In place of calculations or measurements, all entries below give a machine-learned model's estimate of what the named method would yield. Some random noise has been added.

Evaluating the sequential binding energy (energy with which the preformed neutral cluster holds one further neutral interstitial) for Li at an interstitial site bound to a vacant site bordered by two P in substitutional positions in Ge with surrogate HSE06 gives 2.27 eV.
In the surrogate r2SCAN description of an interstitial Hf atom located at the silicon(100)/Hf₃Ge₂ boundary (remark: an idealized interface), the interfacial segregation energy (energy at the preferred interface site, taking the semiconductor interior as zero) is about -2.81 eV.
Based on surrogate r2SCAN, the segregation energy (dopant energy at the best interface site minus that inside the semiconductor) for the erbium monosilicide/silicon(110) heterointerface hosting Ti at an interstitial site (remark: an idealized interface) is estimated at -1.0 eV.
Going by surrogate r2SCAN, the dopant segregation energy (best interface site relative to the semiconductor interior, negative if the interface is preferred) for Bi substituting for Si at the buried interface of YGe-covered SiGe(100) (remark: an idealized interface) should be -1.50 eV.
Note on interstitial Ni adjacent to a Ga-on-Ge substitution in zinc blende SiGe (ordered arrangement of the alloy atoms): complex binding energy (positive means attraction) for neutral defects with surrogate HSE06 is about 1.2 eV.
For a complex of an Al dopant on a Si site and interstitial Na in zinc-blende Si0.5Ge0.5 (No. 216, compositionally ordered alloy), the pair binding energy (isolated defects minus complex) for neutral pair from neutral constituents at the surrogate HSE06 level of theory is about 1.4 eV.
For the segregation energy per atom (most stable interface position minus a position inside the semiconductor) for a single N atom replacing Si at the silicon(110) face beneath a layer of YAu (relaxed from COD 1510318) (remark: an idealized interface), the surrogate r2SCAN value is -3.7 eV.
For a system consisting of the C-Ge pair (C(Zr)–Ge(Zr)) in monoclinic ZrO2, the surrogate HSE06 complex binding energy for neutral defects (energy cost of separating the pair) is 0.4 eV.
[surrogate r2SCAN] The interfacial dopant segregation energy for the Ca₂In/germanium(110) interface with an extra F atom between lattice sites (remark: an idealized interface) is -3.3 eV.
